Machine-learning estimates, not calculations

Task: estimate the ML-HSE result for a zinc-on-magnesium substitution next to a lithium-on-magnesium substitution in periclase (MgO).
Answer: E_bind (Li_Mg⁻ + Zn_Mg⁺ -> (Li_Mg-Zn_Mg)⁰, > 0 is attractive) 0.58 eV

Task: estimate the surrogate HSE result for interstitial copper next to a carbon-on-hafnium substitution in baddeleyite-type HfO2 (remark: shallow levels aren't counted).
Answer: (4+/3+) transition level above the valence band 0.1 eV

Q: What does ML-estimated HSE give for a silicon-on-hafnium substitution next to a gallium-on-zirconium substitution in HfZrO4 (No. 7) (alloy in an ordered configuration)?
A: The E_bind (neutral defects, > 0 is attractive) is 0.77 eV.

Q: What does surrogate HSE give for N on O's site next to interstitial O in α-quartz SiO2 (P3221)?
A: The E_bind (neutral defects, > 0 is attractive) is 2.02 eV.

Task: estimate the estimated HSE result for vanadium (V, which isn't a vacancy) on Si's site next to interstitial Cl in diamond cubic Si (Fd-3m).
Answer: E_bind (vanadium_Si⁰ + Cl_i⁺ -> (vanadium_Si-Cl_i)⁺, > 0 is attractive) 0.85 eV

Q: What does estimated HSE give for a cadmium-on-gallium substitution next to a boron-on-gallium substitution in zinc-blende GaAs (No. 216)?
A: The E_bind (B_Ga⁰ + Cd_Ga⁻ -> (B_Ga-Cd_Ga)⁻, > 0 is attractive) is 0.11 eV.

Task: estimate the ML-predicted HSE result for Ag on C's site next to Cl on C's site in 4H-SiC (P63mc).
Answer: E_bind (neutral defects, > 0 is attractive) 4.15 eV

Task: estimate the surrogate HSE result for Al on Zr's site next to interstitial Be in monoclinic ZrO2 (P21/c) (remark: shallow levels aren't counted).
Answer: (+/-) transition level above the valence band 4.57 eV

Task: estimate the surrogate r²SCAN result for Br_i migration in cuprite Cu2O (q = +1).
Answer: migration barrier 0.41 eV

Q: What does estimated HSE give for interstitial potassium next to a selenium-on-nitrogen substitution in Si2N2O (No. 36)?
A: The E_bind (Fermi level at the conduction band minimum, > 0 is attractive) is -0.09 eV.

Q: What does surrogate HSE give for an oxygen-on-silicon substitution next to a boron-on-germanium substitution in zinc-blende SiGe (alloy in an ordered configuration)?
A: The E_bind (B_Ge⁻ + O_Si²⁺ -> (B_Ge-O_Si)⁺, > 0 is attractive) is 0.87 eV.

Q: What does ML-predicted HSE give for a scandium-on-indium substitution next to a magnesium-on-indium substitution in c-In2O3?
A: The E_bind (neutral defects, > 0 is attractive) is 0.18 eV.

Q: What does surrogate r²SCAN give for W migration by the interstitial mechanism in BeO (P63mc) (wurtzite, charge +1)?
A: The migration barrier is 1.93 eV.

Q: What does estimated HSE give for Sc on Al's site next to interstitial Cu in α-Al2O3 (R-3c)?
A: The E_bind (Sc_Al⁰ + Cu_i³⁺ -> (Sc_Al-Cu_i)³⁺, > 0 is attractive) is 0.29 eV.